# Learned estimates of DFT results

- Ag2Al (P31): ML-r²SCAN (remark: without LO-TO splitting) highest optical phonon frequency at Γ 293 1/cm
- BaFeAs2 (Imm2): ML-r2SCAN+rVV10 (remark: without LO-TO splitting) highest optical phonon frequency at Γ 260 1/cm
- RbBaPuO4 (I4mm): ML-r2SCAN+U (remark: without LO-TO splitting) highest optical phonon frequency at Γ 589 1/cm
- Ba<sub>3</sub>CeV<sub>8</sub>Pb<sub>4</sub>O<sub>32</sub> (I-4): ML-r2SCAN+U (remark: without LO-TO splitting) highest optical phonon frequency at Γ 935 1/cm